Surrogate-model predictions

ZnTe [F-43m], Al on Zn's site next to Re on Zn's site | estimated HSE06 | binding energy for Al_Zn(+1) + Re_Zn(-1) → Al_Zn–Re_Zn(0): 0.41 eV
wurtzite GaN, complex of a strontium atom occupying a gallium site and tellurium on the nitrogen site | estimated HSE06 | stabilization energy of the pair in Sr_Ga(+1) + Te_N(+1) → Sr_Ga–Te_N(+2): 1.18 eV
α-Al2O3, nearest-neighbour pair of a single Cd atom replacing Al and the Si-on-Al substitution | ML-predicted HSE06 | energy released by the reaction Cd_Al(-1) + Si_Al(+1) → Cd_Al–Si_Al(0): 0.63 eV
HfZrO4 [Pc], P_Zr-Cr_i complex, an ordered alloy | estimated HSE06 | binding energy for E_F pinned at mid-gap: 1.01 eV
hafnon (HfSiO4), substitutional Cl on the O site with one Zn atom in place of a host Hf atom as its nearest neighbour | ML-predicted HSE06 | energy released by the reaction Cl_O(+1) + Zn_Hf(0) → Cl_O–Zn_Hf(+1): 1.57 eV
bromellite (BeO), one H atom in an interstitial position immediately neighbouring a single Lu atom replacing Be | estimated HSE06 | neutral complex dissociation energy: 5.53 eV
rhombohedral LaAlO3, complex of Be substituting for Al and substitutional Si on the Al sublattice | ML-predicted HSE06 | binding energy (positive if they attract) (Be_Al(+1) + Si_Al(+1) → Be_Al–Si_Al(+2)): 0.1 eV
3C-SiC, substitutional Be on the Si sublattice paired with Zn on the C site | ML-HSE06 | fixed-charge binding energy (q = -2): 1.44 eV
bixbyite In2O3 [Ia-3], first-neighbour pair formed by the Ge_In substitutional defect and Be substituting for In | ML-HSE06 | binding energy, neutral complex from neutral partners: 1.9 eV
bulk hexagonal BN, La at a B site paired with substitutional O on the N sublattice | surrogate HSE06 | reaction energy gain for La_B(0) + O_N(+1) → La_B–O_N(+1): 2.12 eV
monoclinic ZrO2, Si on O's site next to a vacancy of Zr | estimated HSE06 | pair binding energy (Si_O(+3) + v_Zr(-4) → Si_O–v_Zr(-1)): 5.37 eV
2H-MoS2, 1NN complex of Mg on the Mo sublattice with Ag occupying one Mo site | ML-estimated HSE06 | energy released by the reaction Ag_Mo(-1) + Mg_Mo(-1) → Ag_Mo–Mg_Mo(-2): 0.78 eV
quartz-type GeO2, substitutional Si on the Ge site as a nearest neighbour of an extra Co atom between lattice sites | estimated HSE06 | binding energy for Si_Ge(0) + Co_i(+1) → Si_Ge–Co_i(+1): -0.02 eV
bulk 2H-WS2, calcium substituting for tungsten next to substitutional titanium on the tungsten sublattice | ML-HSE06 | fixed-charge binding energy (q = -2): 0.28 eV
hexagonal La2O3, nearest-neighbor pair of an oxygen atom at an interstitial site and magnesium at a lanthanum site | estimated HSE06 | binding energy for all-neutral constituents: 0.63 eV
silicon-I, nickel at an interstitial site next to vanadium at an interstitial site | surrogate HSE06 | E_bind (EF at the VBM, energy cost of separating the pair): 0.19 eV
cubic diamond (C), interstitial Li atom as a nearest neighbour of the Be interstitial | estimated HSE06 | neutral-state association energy: 1.83 eV
disilicon dinitride oxide [Cmc2$_1$, no. 36], complex of interstitial vanadium and P at the Si position | ML-estimated HSE | E$_{bind}$ (P$_\text{Si}^{+}$ + vanadium$_\text{i}^{0}$ ⇌ (P$_\text{Si}$-vanadium$_\text{i}$)$^{+}$, positive if bound): 1.11 eV
β-Ga2O3, Mg_Ga substitution next to interstitial Cl | estimated HSE06 | binding energy (positive if they attract) (Fermi level at the conduction band's bottom): 0.15 eV
cubic InP [F-43m], nearest-neighbour configuration of one Sr atom in place of a host In atom and the C_i defect | ML-HSE06 | neutral complex dissociation energy: 1.48 eV
α-quartz SiO2, complex of a Nb_Si substitution and a Li atom at an interstitial site | ML-HSE06 | energy lowering upon pairing, Nb_Si(0) + Li_i(+1) → Nb_Si–Li_i(+1): 0.27 eV
bulk 2H-WSe2, Ba_W-Ca_W complex | ML-predicted HSE06 | complex binding energy for total charge 0: 2.22 eV
zinc-blende GaAs, K_i defect and the C_Ga substitutional defect side by side | surrogate HSE06 | E_B (neutral): 0.88 eV
β-Si3N4, one Ge atom in place of a host Si atom with an extra Na atom between lattice sites as its nearest neighbour | ML-estimated HSE06 | binding energy in the neutral charge state: 0.78 eV